Properties predicted by machine learning for known or invented materials.

| Compound | Space group | System | Theory | Remark | Result |
|---|---|---|---|---|---|
| Mo5Zn | P-3c1 | - | ML-DFT (r2SCAN) | - | estimated band gap 0.0 eV |
| C₁₃H₁₉ClO₃ (10-1) surface | No. 4 | - | ML-r2SCAN+rVV10 | - | IP 5.5 eV |
| amorphous Pd57Hf31Nb12 oxide | - | - | ML-r2SCAN+rVV10 | a learned potential made the glass | formation energy per atom -2.2 eV/atom |
| Mn₂Ni₂Te₃Rh₄S₈ | No. 187 | - | ML-DFT (r2SCAN) | - | plasma energy 1.7 eV |
| AgMn(SO4)2 | C2/m | (001) surface, from the bulk band edges | ML-hybrid DFT (HSE06) | - | IP 6.6 eV |
| amorphous Li₀.₆₅B₀.₂₃Si₀.₁₂O₀.₃₉₁N₀.₃₄₆ | - | - | ML-r2SCAN with HSE06's shift | a learned potential made the glass; this method failed a lab check | estimated E_Tauc 4.8 eV |
| KBaC3F2 | P-3m1 | - | ML-DFT (r2SCAN) | - | modulus of elasticity in shear 37 GPa |
| amorphous Y56As44 oxynitride with 8% N | - | - | ML-DFT (r2SCAN) | a learned potential made the glass | estimated band gap including tail states 3.4 eV |
| Ta₈₂Ag₁₃W₅ glass (at.%) | - | - | ML-r2SCAN+rVV10 | a learned potential made the glass | formation energy per atom 0.3 eV/atom |
| Y6Ag5Sb | Immm | - | ML-DFT (PBEsol) | - | intrinsic resistivity at 300 K 66 micro-ohm cm |
| Rb₂Mn₂TlPbBr₅F₄ | No. 1 | - | ML-hybrid DFT (HSE06) | - | estimated band gap 3.7 eV |
| KYMn₄Se₆ | No. 125 | temperature: 300 | ML-DFT (r2SCAN) | - | average LTC at 300 K excluding isotope scattering, from r2SCAN Boltzmann transport calculations 1.2 W m⁻¹ K⁻¹ |